| Compound | Space group | System | Functional | Result |
|---|---|---|---|---|
| tetragonal lithium indium telluride (LiInTe$_{2}$) | I-42d, no. 122 | (211) face | ML-RPBE | O adsorption energy (RPBE) 1.2 eV |
| MgGeO3 | R-3 | (0001) surface | an ML model of the study of adsorption in HSE06+D4 (starting from r2SCAN's structures) | ΔE$_{ads}$(H$_{2}$O) at the HSE06-D4 level -1.0 eV |
| monoclinic Ga$_{2}$MnV$_{2}$(021) slab | C2/m, no. 12 | - | ML-BEEF-vdW, on RPBE's structures | energy of adsorption E$_{ad}$ of nitrogen at the BEEF-vdW level -1.3 eV |
| orthorhombic NiY$_{2}$Ge$_{3}$(001) slab | Pmm2, no. 25 | - | an ML model of the study of adsorption in HSE06+D4 (starting from r2SCAN's structures) | HSE06+D4 adsorption energy of chlorine -2.5 eV |
| Sc2Sn2N | P63/mmc | (10-11) surface | an ML model of the study of adsorption in HSE06 (starting from r2SCAN+rVV10's structures) | ΔE_O* (HSE06) -1.3 eV |
| orthorhombic Ti$_{6}$RhN$_{4}$(041) slab | Cmcm, no. 63 | - | ML-RPBE | N adsorption energy (RPBE) -1.9 eV |
| orthorhombic Bi$_{3}$Te(010) slab | Pmm2, no. 25 | - | ML-r²SCAN | r²SCAN adsorption energy of NH$_{3}$ -0.4 eV |
| tetragonal ReAc$_{2}$O$_{5}$(211) slab | I4/m, no. 87 | - | an ML model of the study of adsorption in HSE06 (starting from r2SCAN+rVV10's structures) | ΔE_C* (HSE06) 3.7 eV |
| tetragonal Pt$_{2}$Rh$_{4}$Mg$_{5}$(001) slab | I4/mmm, no. 139 | - | ML-RPBE | H adsorption energy (RPBE) -0.5 eV |
| monoclinic Rb$_{3}$CaP$_{2}$O$_{8}$(100) slab | C2/m, no. 12 | - | an ML model of the study of adsorption in HSE06+D4 (starting from r2SCAN's structures) | ΔE$_{ads}$(OH) at the HSE06-D4 level 0.9 eV |
| orthorhombic Al$_{3}$NdBaO$_{7}$(011) slab | Cmm2, no. 35 | - | ML-r²SCAN | r²SCAN adsorption energy of NH$_{3}$ -1.4 eV |
| tetragonal GaCo$_{4}$Fe$_{3}$(100) slab | P4/mmm, no. 123 | - | ML-RPBE | RPBE-calculated adsorption energy E$_{ads}$ for CH$_{3}$ 0.6 eV |
| trigonal NaC$_{3}$(01-12) slab | P-3m1, no. 164 | - | ML-RPBE | O adsorption energy (RPBE) 0.3 eV |
| orthorhombic Ti$_{3}$SiN$_{2}$(010) slab | Immm, no. 71 | - | ML-BEEF-vdW, on RPBE's structures | energy of adsorption E$_{ad}$ of hydrogen at the BEEF-vdW level 0.0 eV |
| monoclinic CoH$_{3}$Si$_{4}$(011) slab | Pm, no. 6 | - | ML-r²SCAN | r²SCAN adsorption energy of NH$_{3}$ -1.1 eV |
| rhombohedral SnInNi$_{3}$S$_{2}$(0001) slab | R-3m, no. 166 | - | ML-r²SCAN | r²SCAN adsorption energy of CO -0.6 eV |